Rough figures, taken from calculations and perturbed at random.

The approximate r2SCAN upper bound on the migration barrier (in all three dimensions) for Ag migration by the interstitial mechanism in HfSiO4 (I41/amd, zircon-type, charge +1) is 2.5 eV.
For the hole barrier from the lower sheet into the upper for SnSe on MoSeS (remark: this method failed a lab check: barrier for holes), the approximate r2SCAN+rVV10 with HSE06 band edges value is -1.51 eV.
Entry for vanadium diffusing interstitially in AlLaO3 (R-3c, rhombohedral, 2+ charge state, unpaired electrons: 3): approximate HSE06 migration barrier (along [1 2 -1]) = 0.9 eV.
We consider Fddd RuAl2(001) on Fdd2 PtF4(010), for which the approximate r2SCAN+rVV10 with HSE06 band edges valence offset (film less substrate) is 2.63 eV.
